These calculated values have been blurred a little, so none is exact

4H-SiC, interstitial C atom next to P substituting for C / approximate HSE06 (remark: P_C–C_i(0) is lower with its parts further apart) / transition level above valence band (+1/0): 1.77 eV
Hf0.5Zr0.5O2 in hafnia's polar orthorhombic form, with Hf and Zr in alternate (001) planes, nearest-neighbour pair of C occupying one O site and F on the O sublattice / approximate HSE06 / transition level above valence band (-1/-2): 5.19 eV
monoclinic HfO2, S_O-Ti_Hf pair / approximate HSE06 (remark: S_O–Ti_Hf(+6) may not be converged; the host may rearrange around S_O–Ti_Hf(+6)) / +6/+4 charge-state transition energy above the VBM: 0.74 eV
molybdenite (MoS2) in P63/mmc, F on the S site next to a missing Mo atom / approximate HSE06 / position of the -1/-2 level above the VBM: 0.27 eV
hafnon, HfSiO4, Si vacancy beside a missing O atom / approximate HSE06 (remark: v_O–v_Si can rearrange into a lower defect; v_Si(-4) may not be converged; v_Si can rearrange into a lower defect) / fixed-charge binding energy for v_O(+1) + v_Si(-4) → v_O–v_Si(-3): 3.71 eV
α-Al2O3 in R-3c, nearest-neighbour configuration of an extra H atom between lattice sites and the Ga_Al substitutional defect / approximate HSE06 (remark: Ga_Al–H_i(-3) has rearranged away from the named sites; some electrons of Ga_Al–H_i(-3) may be the host's own; some electrons of Ga_Al(-2) may be the host's own) / binding energy (positive if they attract) (Fermi level at the conduction band's bottom): -0.35 eV
GaSb, Ti(Ga) diffusing via V(Ga), q = -2, zinc-blende / approximate r2SCAN / migration enthalpy (in all three dimensions): 1.91 eV
cubic BN, first-neighbour pair formed by an extra H atom between lattice sites and O at a site normally held by N / approximate HSE06 / binding energy for O_N(+1) + H_i(-1) → O_N–H_i(0): 2.63 eV